Machine-learning estimates, not calculations

Formula, Method, Work of separation [J/m²]
Fd-3m LaPt2 (110) on I4/mmm TiH2 (112), surrogate r²SCAN+rVV10, 2.39